Surrogate-model predictions

| Crystal | Space group | System | Theory | Result |
|---|---|---|---|---|
| baddeleyite (ZrO2) | - | P on the O sublattice and a single Lu atom replacing Zr side by side | estimated HSE06 | neutral complex dissociation energy 2.57 eV |
| monoclinic HfO2 | - | Sn_Hf-C_i complex | surrogate HSE06 | binding energy when E_F lies at mid-gap 0.46 eV |
| 4H-SiC | P63mc | Ag-on-Si substitution and the F_Si substitutional defect on neighbouring sites | ML-predicted HSE06 | neutral complex dissociation energy 3.23 eV |